zinc scandium rhodium oxide (ZnScRhO4) in Imma, no. 74 by ML-DFT-r2SCAN => conduction-band effective mass 0.6 m0